However they are worded, all statements below give machine-learned estimates of the named method's results, not calculations or measurements. Some random noise has been added.

The value we adopt for the estimated HSE06 binding energy (neutral pair relative to its separate neutral parts, positive if bound) of Cu2O with one Bi atom in place of a host Cu atom sitting right next to the S interstitial is about 1.48 eV.
For ZnTe with the Ti_Zn substitutional defect sitting right next to a single Sb atom replacing Zn, the pair binding strength (energy by which the neutral pair lies below its separate neutral constituents) at the estimated HSE06 level of theory is 1.1 eV.
Question: For Li at an interstitial site as a nearest neighbour of the Sc_In substitutional defect in zinc-blende InP, what is the pair stabilization energy (energy saved by combining two neutral defects into a neutral complex) in estimated HSE06? Answer: 0.3 eV.
The predicted defect-pair binding energy for the 1NN complex of a single Cl interstitial with Se at a site normally held by N in bulk hexagonal BN (remark: all defects neutral), using estimated HSE06, is about 4.1 eV.
With exchange and correlation described by estimated HSE06, the pairwise binding energy for an extra W atom between lattice sites directly beside a single Mo atom replacing Al in AlN (remark: all defects neutral) is 1.9 eV.
Turning to one Hf atom in an interstitial position adjacent to the S_i defect in ZrSiO4 (I41/amd), the estimated HSE06 defect-pair binding energy (all species neutral, positive for attraction) amounts to 6.4 eV.
Based on estimated HSE06, the association energy (energy released on pairing, with all species neutral) for the O interstitial in the first coordination shell of the Ag_Zn substitutional defect in zinc-blende ZnSe is estimated at 0.9 eV.
The estimated HSE06 number for the binding energy of a complex of the Sn_Hf substitutional defect and N on the O sublattice at nearest-neighbour separation in HfO2 (Pca21) (remark: all defects neutral) is 0.11 eV.
The predicted pair binding energy (neutral charge states, negative if unbound) for bixbyite In2O3 containing Mg substituting for In and the Au_i defect as nearest neighbours, using estimated HSE06, is 1.4 eV.
If you need the pairing energy (isolated neutral defects minus neutral pair, positive if bound) for the Mo_i defect and a single Ti interstitial in adjacent positions in the α-Al2O3 lattice, estimated HSE06 gives 0.9 eV.
Density functional theory with estimated HSE06 puts the association energy (energy released on pairing, with all species neutral) for Zr occupying one Al site adjacent to the Cu_i defect in θ-Al2O3 at about 0.1 eV.
Using estimated HSE06, we find that the defect binding energy (pair and separate parts all uncharged, positive means bound) for the first-neighbour pair formed by an interstitial Li atom and one Zn atom in an interstitial position in La2O3 is 1.3 eV.
System: Hf on the Be sublattice and Na at an interstitial site on neighbouring sites in BeO (P63mc); functional: estimated HSE06; defect-pair binding energy (all species neutral, positive for attraction): 0.1 eV.
Method: estimated HSE06; property: association energy (energy released on pairing, with all species neutral); structure: Co on the In sublattice next to the La_In substitutional defect in bixbyite In2O3; value: 0.3 eV.
Checked the estimated HSE06 pair dissociation energy (energy needed to split the neutral pair into isolated neutral defects) for an interstitial Na atom as a nearest neighbour of Se at a site normally held by O in crystalline InGaZnO4, with Ga and Zn ordered in rows and got -0.63 eV.
